Estimates for ideal, clean interfaces

Within estimated r²SCAN+rVV10, cubic ScPd3(110) deposited on orthorhombic HfSi(001) is found to have a W_sep of 3.52 J m⁻².
C2/m NbAs2(20-1) on Fm-3m TaN(100) was studied in estimated r²SCAN+rVV10, where its W_sep equals 2.18 J m⁻².
tetragonal Ta2Ni(211) deposited on rock-salt LiF(100) was studied in estimated r²SCAN+rVV10 (remark: this method failed a lab check: work of separation), where its W_sep equals 0.67 J m⁻².
bcc Na(110) deposited on orthorhombic Zr3AlN(001) was studied in estimated r²SCAN+rVV10, where its W_sep equals 1.09 J m⁻².
F-43m GaAs(100) on Fd-3m Si(110) was studied in estimated r²SCAN+rVV10, where its W_sep equals 2.37 J m⁻².
Within estimated r²SCAN+rVV10, Pm-3n Cr3Si(110) on P42/nmc HfO2(100) (remark: this method failed a lab check: work of separation) is found to have a W_sep of 3.01 J m⁻².
Within estimated r²SCAN+rVV10, orthorhombic CoB(210) deposited on rhombohedral Ni3S2(01-12) is found to have a W_sep of 2.9 J m⁻².
cubic CoSi2(111) deposited on hexagonal Pt2Si3(0001) was studied in estimated r²SCAN+rVV10, where its W_sep equals 3.33 J m⁻².
P63/mmc TaS2(0001) on Pnnm OsP2(010) was studied in estimated r²SCAN+rVV10 (remark: this method failed a lab check: work of separation), where its W_sep equals 0.94 J m⁻².
Within estimated r²SCAN+rVV10, cubic Ir(111) deposited on cubic MgPd(111) is found to have a W_sep of 3.53 J m⁻².
L12 HfIr3(100) deposited on orthorhombic PtGeSe(010) was studied in estimated r²SCAN+rVV10 (remark: this method failed a lab check: work of separation), where its W_sep equals 2.71 J m⁻².
Within estimated r²SCAN+rVV10, hexagonal Co(0001) deposited on cubic GaP(111)B (remark: this method failed a lab check: work of separation) is found to have a W_sep of 2.91 J m⁻².